NiGeP2 (P-4m2)
functional: ML-DFT (r2SCAN)
average sound speed v_avg: 3.62 km/s

La8Ag2Te (C2/m)
functional: ML-DFT (r2SCAN)
average sound speed v_avg: 1.66 km/s

InGa2B3As6 (Pnn2)
functional: ML-r2SCAN+rVV10
average sound speed v_avg: 3.82 km/s

Hf4Al6GaPt3 (P1)
functional: ML-DFT (r2SCAN)
average sound speed v_avg: 3.00 km/s

Zr3Pd4As4 (I-42m)
functional: ML-DFT (r2SCAN)
average sound speed v_avg: 2.64 km/s

Ti2MoC3 (Pnma)
functional: ML-DFT (r2SCAN)
average sound speed v_avg: 6.44 km/s

Ti2As2O7 (Fd-3m)
functional: ML-DFT (r2SCAN)
average sound speed v_avg: 4.66 km/s

Mg5AgGa6 (Immm)
functional: ML-DFT (r2SCAN)
average sound speed v_avg: 2.44 km/s